formula	symmetry	system	functional	percent of heat-carrying phonon scattering due to four-phonon processes
orthorhombic F5GeMnO3Ta	Pbcm	temperature: 300 K	ML-r2SCAN	13.4
Co3P3O11	P1	at 300 K	ML-r2SCAN+U	26.3